Surrogate-model predictions

cubic K2SnCl6(110) covered by W(110) [Pm-3n] by surrogate r2SCAN+rVV10 (remark: this method failed a lab check: work of separation) → work per unit area to separate the interface into two free surfaces 1.47 J/m2
P4/mcc TaTe4(100) on Pm-3m RbHgF3(110) by surrogate r2SCAN+rVV10 (remark: this method failed a lab check: work of separation) → work per unit area to separate the interface into two free surfaces 0.39 J/m2
orthorhombic CdUO4(010) covered by cubic HfRu(110) by surrogate r2SCAN+rVV10 (remark: this method failed a lab check: work of separation) → work per unit area to separate the interface into two free surfaces 2.49 J/m2
Sr(001)/CaSnO3(001) interface by surrogate r2SCAN+rVV10 (remark: this method failed a lab check: a work of adhesion's change between two substrates) → reversible work per unit area to separate the interface into two free surfaces 2.34 J/m2
R-3 La4Ti3O12(0001) on Cmc21 Si2N2O(100) by surrogate r2SCAN+rVV10 → work per unit area to separate the interface into two free surfaces 1.09 J/m2
orthorhombic LaFeO3(110) covered by cubic Rh(111) by surrogate r2SCAN+rVV10 (remark: this method failed a lab check: work of separation) → work per unit area to separate the interface into two free surfaces 1.41 J/m2
orthorhombic NdGaO3(001) covered by cubic Al(110) by surrogate r2SCAN+rVV10 (remark: this method failed a lab check: work of separation) → work per unit area to separate the interface into two free surfaces 1.88 J/m2
Sn(100) on Sr2TiO4(001) (K2NiF4 structure) by surrogate r2SCAN+rVV10 (remark: this method failed a lab check: a work of adhesion's change between two substrates) → reversible work per unit area to separate the interface into two free surfaces 0.66 J/m2
TaN(11-20) [P-62m] covered by cubic ScPt3(100) by surrogate r2SCAN+rVV10 → work per unit area to separate the interface into two free surfaces 2.92 J/m2
cubic BaZrO3(100) covered by orthorhombic V3B4(001) by surrogate r2SCAN+rVV10 (remark: this method failed a lab check: work of separation) → work per unit area to separate the interface into two free surfaces 3.87 J/m2
cubic GaN(110) covered by cubic PbS(100) by surrogate r2SCAN+rVV10 → work per unit area to separate the interface into two free surfaces 0.8 J/m2
Pmmn TaNi3(100) on Pnma SrCaGe(100) by surrogate r2SCAN+rVV10 (remark: this method failed a lab check: work of separation) → work per unit area to separate the interface into two free surfaces 1.66 J/m2
cubic CdF2(111) covered by cubic PrMg(110) by surrogate r2SCAN+rVV10 (remark: this method failed a lab check: work of separation) → work per unit area to separate the interface into two free surfaces 2.31 J/m2
Cmcm Pd3S(110) on I-42d ZnSiAs2(110) by surrogate r2SCAN+rVV10 (remark: this method failed a lab check: work of separation) → work per unit area to separate the interface into two free surfaces 1.92 J/m2
Pm-3m YAg(100) on P63/mmc PdTe(0001) by surrogate r2SCAN+rVV10 → work per unit area to separate the interface into two free surfaces 3.68 J/m2
orthorhombic RuAs2(001) covered by cubic DyH2(111) by surrogate r2SCAN+rVV10 (remark: this method failed a lab check: work of separation) → work per unit area to separate the interface into two free surfaces 2.35 J/m2
Cmcm NiB(010) on I4/mmm Y2BiO2(103) by surrogate r2SCAN+rVV10 → work per unit area to separate the interface into two free surfaces 1.6 J/m2
orthorhombic LaOS(110) covered by rhombohedral KLaS2(0001) by surrogate r2SCAN+rVV10 → work per unit area to separate the interface into two free surfaces 0.8 J/m2
tetragonal LaOF(100) covered by cubic Fe(100) by surrogate r2SCAN+rVV10 (remark: this method failed a lab check: work of separation) → work per unit area to separate the interface into two free surfaces 0.75 J/m2
rhombohedral HgIn(01-12) covered by TaN(10-10) [P-62m] by surrogate r2SCAN+rVV10 → work per unit area to separate the interface into two free surfaces 2.32 J/m2
hexagonal Er(10-10) covered by cubic ZrMo2(111) by surrogate r2SCAN+rVV10 → work per unit area to separate the interface into two free surfaces 3.76 J/m2
Im-3m Li(110) on P63/mmc Ti2GaN(10-11) by surrogate r2SCAN+rVV10 → work per unit area to separate the interface into two free surfaces 1.77 J/m2
tetragonal ScVO4(101) covered by trigonal CaMg2N2(10-11) by surrogate r2SCAN+rVV10 → work per unit area to separate the interface into two free surfaces 1.29 J/m2
rhombohedral Sb2Te3(0001) covered by cubic TiW(111) [bcc (111)] by surrogate r2SCAN+rVV10 (remark: this method failed a lab check: work of separation) → work per unit area to separate the interface into two free surfaces 2.37 J/m2
cubic SrHg(100) covered by rhombohedral LaCuO3(01-12) by surrogate r2SCAN+rVV10 → work per unit area to separate the interface into two free surfaces 5.35 J/m2
cubic BN(100) covered by hexagonal ZrNi3(10-10) by surrogate r2SCAN+rVV10 (remark: this method failed a lab check: work of separation) → work per unit area to separate the interface into two free surfaces 3.25 J/m2
cubic ZnSe(110) covered by trigonal La2O2Se(01-11) by surrogate r2SCAN+rVV10 → work per unit area to separate the interface into two free surfaces 0.55 J/m2
cubic Au(110) covered by orthorhombic Zr2Se(100) by surrogate r2SCAN+rVV10 → work per unit area to separate the interface into two free surfaces 2.24 J/m2
Ia-3 Dy2O3(110) on Ia-3 Y2O3(110) by surrogate r2SCAN+rVV10 → work per unit area to separate the interface into two free surfaces 2.81 J/m2
rhombohedral ZnSnF6(01-12) covered by trigonal MgBr2(0001) by surrogate r2SCAN+rVV10 → work per unit area to separate the interface into two free surfaces 0.18 J/m2
rhombohedral HgIn(10-14) covered by cubic NbO(100) by surrogate r2SCAN+rVV10 → work per unit area to separate the interface into two free surfaces 2.39 J/m2
cubic Ba2MgWO6(100) covered by cubic Pt(110) by surrogate r2SCAN+rVV10 (remark: this method failed a lab check: work of separation) → work per unit area to separate the interface into two free surfaces 1.83 J/m2